ML-r²SCAN gives crystalline AuNb/amorphous HfO2, interfacial oxygen 2 nm⁻² (remark: a learned potential made the glass) a rigid work of separation of 3.16 J/m².
ML-r²SCAN gives Al3Ti/amorphous HfSiO4 (remark: a learned potential made the glass) a rigid work of separation of 1.17 J/m².
ML-r²SCAN predicts that YOs/amorphous ZrO2, interfacial oxygen 4.5 nm⁻² (remark: a learned potential made the glass) has a rigid work of separation of 3.87 J/m².
ML-r²SCAN gives crystalline W3TaC4/amorphous SiO2 (remark: a learned potential made the glass) a rigid work of separation of 0.76 J/m².
ML-r²SCAN predicts that Ba3Pt/amorphous ZrO2 (remark: a learned potential made the glass) has a rigid work of separation of 2.49 J/m².
ML-r²SCAN predicts that Be3V/amorphous Al2O3 (remark: a learned potential made the glass) has a rigid work of separation of 2.58 J/m².
ML-r²SCAN predicts that Ru3Ta/amorphous HfSiO4 (remark: a learned potential made the glass) has a rigid work of separation of 1.39 J/m².
ML-r²SCAN gives VRe/amorphous HfO2 (remark: a learned potential made the glass) a rigid work of separation of 3.16 J/m².
ML-r²SCAN gives Nb3Ni on amorphous Al2O3 (remark: a learned potential made the glass) a rigid work of separation of 2.57 J/m².
ML-r²SCAN predicts that Pt3Ta/amorphous Al2O3 (remark: a learned potential made the glass) has a rigid work of separation of 1.69 J/m².
ML-r²SCAN gives Al3Ca/amorphous SiO2 (remark: a learned potential made the glass) a rigid work of separation of 1.60 J/m².
ML-r²SCAN predicts that crystalline WZrC2 on amorphous Al2O3 (remark: a learned potential made the glass) has a rigid work of separation of 1.44 J/m².
ML-r²SCAN predicts that Al3Ru/amorphous Al2O3 (remark: a learned potential made the glass) has a rigid work of separation of 1.62 J/m².
ML-r²SCAN predicts that crystalline TaTi/amorphous HfO2, interfacial oxygen 7 nm⁻² (remark: a learned potential made the glass) has a rigid work of separation of 3.05 J/m².
ML-r²SCAN predicts that crystalline Pt3Ru/amorphous ZrO2 (remark: a learned potential made the glass) has a rigid work of separation of 1.55 J/m².
ML-r²SCAN gives V3Mn/amorphous ZrO2 (remark: a learned potential made the glass) a rigid work of separation of 3.65 J/m².
ML-r²SCAN predicts that crystalline Nb3Au/amorphous ZrO2 (remark: a learned potential made the glass) has a rigid work of separation of 3.21 J/m².
ML-r²SCAN gives crystalline Cu3Ni/amorphous HfO2 (remark: a learned potential made the glass) a rigid work of separation of 1.09 J/m².
ML-r²SCAN predicts that largely disordered Lu3Os/amorphous HfO2, interfacial oxygen 7 nm⁻² (remark: a learned potential made the glass) has a rigid work of separation of 4.13 J/m².
ML-r²SCAN predicts that crystalline NbSb/amorphous HfO2, interfacial oxygen 7 nm⁻² (remark: a learned potential made the glass) has a rigid work of separation of 2.37 J/m².
ML-r²SCAN gives crystalline W3ZrC4/amorphous ZrO2, interfacial oxygen 4.5 nm⁻² (remark: a learned potential made the glass) a rigid work of separation of 3.39 J/m².
ML-r²SCAN predicts that SbY/amorphous ZrO2 (remark: a learned potential made the glass) has a rigid work of separation of 2.05 J/m².
ML-r²SCAN gives CdZr on amorphous ZrO2 (remark: a learned potential made the glass) a rigid work of separation of 2.16 J/m².
ML-r²SCAN predicts that Bi3Ru on amorphous HfO2 (remark: a learned potential made the glass) has a rigid work of separation of 0.14 J/m².
ML-r²SCAN predicts that La3Nb/amorphous ZrO2 (remark: a learned potential made the glass) has a rigid work of separation of 3.74 J/m².
ML-r²SCAN predicts that Mo3Tl/amorphous HfO2 (remark: a learned potential made the glass) has a rigid work of separation of 0.96 J/m².
ML-r²SCAN predicts that MgV/amorphous HfSiO4 (remark: a learned potential made the glass) has a rigid work of separation of 1.34 J/m².
ML-r²SCAN gives Ti3Ir/amorphous Al2O3, interfacial oxygen 7 nm⁻² (remark: a learned potential made the glass) a rigid work of separation of 2.85 J/m².
ML-r²SCAN gives Sb3Al/amorphous ZrO2 (remark: a learned potential made the glass) a rigid work of separation of 1.38 J/m².
ML-r²SCAN gives largely disordered Ca3Sc/amorphous HfO2, interfacial oxygen 2 nm⁻² (remark: a learned potential made the glass) a rigid work of separation of 3.58 J/m².
ML-r²SCAN predicts that Co3Ti/amorphous Al2O3 (remark: a learned potential made the glass) has a rigid work of separation of 2.36 J/m².
ML-r²SCAN gives Re3Ir/amorphous HfO2 (remark: a learned potential made the glass) a rigid work of separation of 2.50 J/m².